{"formula": "ScSi deposited on Al2O3", "xc": "ML-r²SCAN", "remark": "a learned potential made the glass", "unrelaxed work of separation [J/m²]": 2.46}
{"formula": "TaTiLaO6", "sg": "I-42m", "xc": "ML-r²SCAN", "electronic permittivity": 4.60}
{"formula": "TaN(110)/monolayer antimonene", "xc": "ML-r²SCAN+rVV10", "unrelaxed work of separation [J/m²]": 2.48}
{"formula": "Zr10Si6Ge9Se5", "sg": "P3", "xc": "ML-r²SCAN", "formation energy [eV per atom]": -0.85}
{"formula": "crystalline Mo3Pd deposited on HfSiO4", "xc": "ML-r²SCAN", "remark": "a learned potential made the glass; this method failed a lab check", "effective work function [eV]": 4.37}
{"formula": "ThSc8Ge2O8", "sg": "P2/m", "xc": "ML-r²SCAN", "formation energy [eV per atom]": -2.90}
{"formula": "KCsP3", "sg": "Fmmm", "xc": "ML-r²SCAN+rVV10", "hole mass [m_e]": 0.76}
{"formula": "CaSeO4(110) surface", "sg": "C2/c", "case": "from the bulk band edges", "xc": "ML-r²SCAN", "ionization energy [eV]": 6.76}
{"formula": "SnIn2MgSeS5(10-1) surface", "sg": "P-1", "case": "from the bulk band edges", "xc": "ML-r²SCAN+rVV10", "ionization energy [eV]": 6.50}
{"formula": "InBeNaF4(10-1) surface", "sg": "P2_1/m", "case": "from the bulk band edges", "xc": "ML-r²SCAN+rVV10", "ionization energy [eV]": 5.51}
{"formula": "SnBaS3", "sg": "Pnma", "xc": "ML-r²SCAN and r²SCAN+rVV10", "static dielectric constant": 15.6}
{"formula": "Cu4Na2S3", "sg": "C2/m", "case": "Se_S center, defect formation energy minimized over growth conditions", "xc": "ML-r²SCAN with HSE06 band edges", "remark": "further charges may be stable", "formation energy with Fermi level in mid gap [eV]": 0.17}
{"formula": "fcc Au", "case": "dilute Cu impurity", "xc": "ML-r²SCAN", "heat of solution from its element [eV]": 0.02}
{"formula": "Sn(100)–Ca-terminated orthorhombic perovskite-structured CaZrO3(010) interface", "xc": "ML-r²SCAN+rVV10", "remark": "this method failed a lab check", "work of separation [J/m²]": 0.71}
{"formula": "C5H8N2O4S", "sg": "P2_1/c", "xc": "ML-r²SCAN+rVV10", "hole mass [m_e]": 9.5}
{"formula": "Sc3YS6", "sg": "P2_1/m", "xc": "ML-r²SCAN", "static dielectric constant": 19.0}
{"formula": "AlBiO3(120) surface", "sg": "Pnma", "xc": "ML-r²SCAN", "ionization energy [eV]": 5.82}
{"formula": "RuO2(110)/monolayer SnO", "xc": "ML-r²SCAN+rVV10 with HSE06 band edges", "remark": "this method failed a lab check", "electron barrier [eV]": 2.32}
{"formula": "Ag3TaO4", "sg": "P-43m", "xc": "ML-r²SCAN+rVV10", "formation energy [eV per atom]": -1.33}
{"formula": "BiCdO3", "sg": "R3", "xc": "ML-HSE06", "electronic permittivity": 5.48}
{"formula": "In0.6875Ga0.3125As/In0.25Al0.75Sb on InAs0.75Sb0.25(001)", "xc": "ML-HSE06 + spin-orbit coupling", "remark": "this method failed a lab check", "electron barrier from the first layer into the second [eV]": 1.52}
{"formula": "Pt3O7", "sg": "P42/mnm", "case": "(001) surface", "xc": "ML-r²SCAN", "adsorption energy of O by r2SCAN [eV]": 2.50}
{"formula": "C10H6Cl2N2S2", "sg": "P-1", "xc": "ML-r²SCAN+rVV10", "formation energy [eV per atom]": 0.03}
{"formula": "Ni(111)/monolayer WSi2N4", "xc": "ML-r²SCAN+rVV10", "unrelaxed work of separation [J/m²]": 0.51}
{"formula": "a-SiO2/a-HfO2 interface with Ce–W oxide interlayer (cation ratio 75:25)", "xc": "ML-r²SCAN", "remark": "a learned potential made the glass; this method failed a lab check; the HfO2 is largely crystalline", "threshold shift [V]": -0.487}
{"formula": "Ca3Cu2Si4Rh2", "sg": "Immm", "xc": "ML-r²SCAN", "plasma frequency [eV]": 3.73}
{"formula": "MoTi on amorphous HfSiO4 with 7 O/nm² between them", "xc": "ML-r²SCAN", "remark": "a learned potential made the glass; this method failed a lab check", "effective work function [eV]": 4.27}
{"formula": "AuAlCr4S8", "sg": "F-43m", "xc": "ML-HSE06", "predicted band gap [eV]": 1.88}
{"formula": "NaTaO3–La0.5Y0.5Sc0.5In0.5O3 heterointerface on a (001) AgTaO3 substrate", "xc": "an ML model of a dielectric-dependent hybrid + spin-orbit coupling", "remark": "this method failed a lab check", "hole barrier from the first layer into the second [eV]": -0.20}
{"formula": "SnCuEr3S7", "sg": "P6_3", "case": "Al_Sn center", "xc": "ML-r²SCAN with HSE06 band edges", "remark": "further charges may be stable; 4f levels left out", "transition level above valence band (0/-1) [eV]": 0.35}
{"formula": "LaAm3Cr12Se24", "sg": "P21/m", "xc": "ML-r²SCAN", "formation energy [eV per atom]": -1.11}
{"formula": "Nb3S4(10-10) [P6_3/m] grown on RbLaS2(0001) [R-3m]", "xc": "ML-r²SCAN+rVV10", "remark": "this method failed a lab check", "work of separation [J/m²]": 0.61}